{"formula": "amorphous Sr1O0.73Ga0.18 on 4H-SiC", "xc": "ML-r²SCAN with hybrid band edges", "remark": "a learned potential made the glass; this method failed a lab check", "electron barrier [eV]": -0.82}
{"formula": "CuAl/InAlAs₂(001) interface", "xc": "ML-r²SCAN with HSE06 band edges", "remark": "this method failed a lab check", "electron barrier [eV]": 0.49}
{"formula": "K2AgAl3F12", "sg": "P321", "xc": "ML-DFT (r2SCAN)", "electronic permittivity by r2SCAN": 1.99}
{"formula": "tetragonal Zr₃GeO₈(101)/SnSe(010) (Cmcm) interface", "xc": "ML-r²SCAN+rVV10 with HSE06 band edges", "valence offset (film less substrate) [eV]": -3.50}
{"formula": "LaLi₄PaSrTe₇", "sg": "Cmcm, No. 63", "xc": "ML-hybrid DFT (HSE06)", "electronic permittivity": 7.05}
{"formula": "Si₈TiW₃", "sg": "P2₁, No. 4", "xc": "ML-DFT (r2SCAN)", "phonon-limited resistivity at 300 K [μΩ cm]": 34.5}
{"formula": "melt-quenched amorphous Sr₀.₅₂Si₀.₃₃La₀.₁₅O₁.₄₀₅", "xc": "ML-DFT (r2SCAN)", "remark": "a learned potential made the glass", "estimated gap with tail states [eV]": 3.99}
{"formula": "Ge6H13N3O11As2Zn2", "sg": "P-1", "xc": "ML-hybrid DFT (HSE06)", "estimated band gap [eV]": 4.24}
{"formula": "tetragonal TaAs(001)/orthorhombic MoO₃(100) junction", "xc": "ML-r²SCAN+rVV10", "remark": "this method failed a lab check", "work of separation [J/m²]": 3.66}
{"formula": "Na3AlSe3", "sg": "Pnma", "xc": "ML-hybrid DFT (HSE06)", "estimated band gap [eV]": 3.37}
{"formula": "AuSr₃Y₃", "sg": "C2/m, No. 12", "xc": "ML-DFT (r2SCAN)", "plasma frequency [eV]": 1.53}
{"formula": "ordered KSbTe₀.₅S₁.₅", "sg": "P1, No. 1", "xc": "ML-r²SCAN+rVV10", "hole mass [m_e]": 0.94}
{"formula": "AgLi₂O₄Pa", "sg": "Pmn2₁, No. 31", "xc": "an ML model of a calculation of effective masses (r²SCAN on HSE06's structure, without spin-orbit coupling)", "mean hole mass [mₑ]": 2.63}
{"formula": "Lu₆N₈NbZr", "sg": "P3̄1m, No. 162", "xc": "ML-DFT (r2SCAN)", "plasma energy in r2SCAN [eV]": 3.32}
{"formula": "PbHf0.25Ge0.75O3/SrGeO3 on SrTiO3(001)", "xc": "an ML model of a dielectric-dependent hybrid with spin–orbit coupling", "remark": "this method failed a lab check", "hole barrier from the first layer into the second [eV]": 0.72}
{"formula": "MAX-phase Ti₂AlN(0001)/α-Ti₃SiC₂(0001) junction", "xc": "ML-r²SCAN+rVV10", "remark": "this method failed a lab check", "work of separation [J/m²]": 5.46}
{"formula": "amorphous ScO₀.₉₁P₀.₃₉/GaN heterojunction", "xc": "ML-r²SCAN with hybrid band edges", "remark": "a learned potential made the glass; this method failed a lab check", "electron barrier [eV]": 1.07}
{"formula": "Ni₃Ru₃Si₂", "sg": "R3m, No. 160", "xc": "ML-DFT (r2SCAN)", "mean linear thermal expansion at 300 K [ppm/K]": 9.1}
{"formula": "LiNaS", "sg": "Pnma, No. 62", "xc": "ML-DFT (r2SCAN)", "remark": "without LO-TO splitting", "top optical phonon [cm-1]": 417}
{"formula": "PSbS3", "sg": "Pnma", "case": "Sb on S's site", "xc": "ML-r²SCAN+rVV10 with HSE06 band edges", "remark": "further charges may be stable", "transition level above valence band (0/-1) [eV]": 0.94}
{"formula": "Ca₄N₄Np", "sg": "C2/m, No. 12", "case": "H interstitial (Hᵢ), in the growth regime where the defect forms most readily", "xc": "ML-r²SCAN with HSE06 band edges", "remark": "further charges may be stable", "formation energy with Fermi level in mid gap [eV]": 0.12}
{"formula": "hexagonal Co(0001)/tetragonal CuAlSe₂(101) stack", "xc": "ML-r²SCAN+rVV10 with HSE06 band edges", "remark": "this method failed a lab check", "electron barrier [eV]": 1.13}
{"formula": "melt-quenched amorphous Hf₀.₄₂La₀.₃₂Si₀.₁₉Zr₀.₀₇O₁.₈₄", "xc": "ML-r²SCAN+rVV10", "remark": "a learned potential made the glass", "density [g/cm³]": 6.81}
{"formula": "C17H21BrO", "sg": "P21", "case": "neutral O vacancy, O-rich", "xc": "ML-hybrid DFT (HSE06)", "defect formation energy [eV]": 3.13}